ML estimates for possibly hypothetical materials

Calculations on the point defect F(O) in HfSiO4 (space group I4_1/amd, tetragonal) (under the most favorable growth conditions for the defect) with ML-r²SCAN with HSE06 band edges (remark: further charges may be stable) yield a formation energy (EF = Eg/2) of 0.4 eV.
With an ML model of the study of a defect (r²SCAN+rVV10, against HSE06's band edges), we obtain for the point defect Be(i) in AgIn3Sb2Te2 (space group P-4m2, tetragonal) (remark: further charges may be stable) an E_form (mid-gap Fermi level, growth conditions favoring the defect) of 2.0 eV.
Calculations on the point defect F(Se) in In3AsSe3 (space group Cm, monoclinic) (under the most favorable growth conditions for the defect) with ML-r²SCAN+rVV10 with HSE06 band edges (remark: further charges may be stable) yield a formation energy (EF = Eg/2) of 0.5 eV.
With an ML model of the study of a defect (r²SCAN, against HSE06's band edges, with one trapped carrier's self-interaction removed), we obtain for the point defect Br(Te) in zinc blende BeTe (remark: further charges may be stable) an E_form (mid-gap Fermi level, growth conditions favoring the defect) of 1.2 eV.
With ML-r²SCAN+rVV10 with HSE06 band edges, we obtain for Sn on Sb's site in InSb (space group P63mc) (in the growth that favours it most) (remark: further charges may be stable) a formation energy (EF = Eg/2) of 0.4 eV.
With ML-r²SCAN+rVV10 with HSE06 band edges, we obtain for Sn-site vanadium in Ag2CdSnSe3S (space group Cm, monoclinic) (under the most favorable growth conditions for the defect) (remark: further charges may be stable) a formation energy (EF = Eg/2) of 1.3 eV.
Calculations on the point defect Li(Sr) in Sr3Ga2O6 (space group I4/mmm, tetragonal) (under the most favorable growth conditions for the defect) with ML-r²SCAN with HSE06 band edges (remark: further charges may be stable) yield a formation energy (EF = Eg/2) of 1.5 eV.
With ML-r²SCAN+rVV10 with HSE06 band edges, we obtain for the point defect P(S) in Tl3ScS3 (space group R3m, rhombohedral) (under the most favorable growth conditions for the defect) (remark: further charges may be stable) a formation energy (EF = Eg/2) of 0.6 eV.
With ML-r²SCAN with HSE06 band edges, we obtain for the point defect V(In) in InGaO3 (space group R-3c, rhombohedral) (under the most favorable growth conditions for the defect) (remark: further charges may be stable) a formation energy (EF = Eg/2) of 5.7 eV.
With ML-r²SCAN+rVV10 with HSE06 band edges, we obtain for the point defect Cu(Al) in Cu2Al2TeS3 (space group C2, monoclinic) (under the most favorable growth conditions for the defect) (remark: further charges may be stable) a formation energy (EF = Eg/2) of 0.7 eV.
With ML-r²SCAN with HSE06 band edges, we obtain for the point defect V(O) in C14H11N2NdO11 (space group P-1, triclinic) (under the most favorable growth conditions for the defect) (remark: further charges may be stable) a formation energy (EF = Eg/2) of 1.8 eV.
With ML-r²SCAN with HSE06 band edges, we obtain for the point defect Se(In) in Ca7In2Ge2Se8S2Cl2 (space group I-4, tetragonal) (under the most favorable growth conditions for the defect) (remark: further charges may be stable) a formation energy (EF = Eg/2) of 1.3 eV.
With ML-r²SCAN+rVV10 with HSE06 band edges, we obtain for the point defect O(Se) in Mg2TeSe (space group P3m1, trigonal) (under the most favorable growth conditions for the defect) (remark: further charges may be stable) a formation energy (EF = Eg/2) of 1.6 eV.
Calculations on the point defect Ru(Te) in Sb2TeS2 (space group R3m, rhombohedral) (under the most favorable growth conditions for the defect) with ML-r²SCAN+rVV10 with HSE06 band edges (remark: further charges may be stable) yield a formation energy (EF = Eg/2) of 1.8 eV.
With ML-r²SCAN+rVV10 with HSE06 band edges, we obtain for the point defect Sb(Te) in chalcopyrite CuAlTe2 (under the most favorable growth conditions for the defect) (remark: further charges may be stable) a formation energy (EF = Eg/2) of 0.4 eV.
With ML-r²SCAN with HSE06 band edges, we obtain for interstitial Cu in BaCa2MgSi2O8 (space group P-3) (in the growth that favours it most) (remark: further charges may be stable) a formation energy (EF = Eg/2) of 3.3 eV.
Calculations on the point defect Sc(i) in Sc7Nb3O18 (space group P1, triclinic) (under the most favorable growth conditions for the defect) with ML-r²SCAN with HSE06 band edges (remark: further charges may be stable) yield a formation energy (EF = Eg/2) of -0.6 eV.
Calculations on the point defect V(Al) in Mg2Be2Al2Te7 (space group C2, monoclinic) (under the most favorable growth conditions for the defect) with ML-r²SCAN+rVV10 with HSE06 band edges (remark: further charges may be stable) yield a formation energy (EF = Eg/2) of 1.5 eV.
With ML-r²SCAN with HSE06 band edges, we obtain for the point defect O(As) in GaAlAs2 (space group R3m, rhombohedral) (under the most favorable growth conditions for the defect) (remark: further charges may be stable) a formation energy (EF = Eg/2) of 2.8 eV.
With an ML model of the study of a defect (r²SCAN, against HSE06's band edges), we obtain for the point defect H(i) in AgCu3I4 (space group Pmn2_1, orthorhombic) (remark: further charges may be stable) an E_form (mid-gap Fermi level, growth conditions favoring the defect) of 1.4 eV.
Calculations on interstitial H in UAl4C4 (space group I4/m) (in the growth that favours it most) with ML-r²SCAN with HSE06 band edges (remark: further charges may be stable) yield a formation energy (EF = Eg/2) of 0.7 eV.
With ML-r²SCAN with HSE06 band edges, we obtain for the point defect Sb(In) in Ba7In5SbTe9S7 (space group P-1, triclinic) (under the most favorable growth conditions for the defect) (remark: further charges may be stable) a formation energy (EF = Eg/2) of 0.6 eV.
Calculations on the point defect Si(P) in Na3In(PO4)2 (space group C2/m, monoclinic) with an ML model of the study of a defect (r²SCAN, against HSE06's band edges, with one trapped carrier's self-interaction removed) (remark: further charges may be stable) yield an E_form (mid-gap Fermi level, growth conditions favoring the defect) of 0.5 eV.
With ML-r²SCAN+rVV10 with HSE06 band edges, we obtain for the point defect V(P) in Ag3PS3 (space group R3c, rhombohedral) (under the most favorable growth conditions for the defect) (remark: further charges may be stable) a formation energy (EF = Eg/2) of 1.2 eV.
With ML-r²SCAN+rVV10 with HSE06 band edges, we obtain for Gd on Se's site in Cd2TeSe (space group P-42m) (in the growth that favours it most) (remark: further charges may be stable) a formation energy (EF = Eg/2) of 2.3 eV.
Calculations on Ni on W's site in Na4W5S20 (space group P1) (in the growth that favours it most) with ML-r²SCAN+rVV10 with HSE06 band edges (remark: further charges may be stable) yield a formation energy (EF = Eg/2) of 1.8 eV.
With an ML model of the study of a defect (r²SCAN+rVV10, against HSE06's band edges), we obtain for the point defect H(i) in Mg4Te3Se (space group P-43m, cubic) (remark: further charges may be stable) an E_form (mid-gap Fermi level, growth conditions favoring the defect) of 1.9 eV.
Calculations on F on Se's site in MgZnTeSe (space group R3m) (in the growth that favours it most) with ML-r²SCAN+rVV10 with HSE06 band edges (remark: further charges may be stable) yield a formation energy (EF = Eg/2) of 1.7 eV.
Calculations on the point defect V(F) in ScIn2F7 (space group Cm, monoclinic) (under the most favorable growth conditions for the defect) with ML-r²SCAN with HSE06 band edges (remark: further charges may be stable) yield a formation energy (EF = Eg/2) of 0.6 eV.
Calculations on the point defect F(i) in Pb2SbI (space group R-3m, rhombohedral) with an ML model of the study of a defect (r²SCAN+rVV10, against HSE06's band edges) (remark: further charges may be stable) yield an E_form (mid-gap Fermi level, growth conditions favoring the defect) of 0.5 eV.
With ML-r²SCAN with HSE06 band edges, we obtain for the point defect V(Ni) in Ni2SnO4 (space group Imma, orthorhombic) (under the most favorable growth conditions for the defect) (remark: further charges may be stable) a formation energy (EF = Eg/2) of 2.7 eV.
With ML-r²SCAN with HSE06 band edges, we obtain for O on P's site in PtSi3P2 (space group P1) (in the growth that favours it most) (remark: further charges may be stable) a formation energy (EF = Eg/2) of 2.4 eV.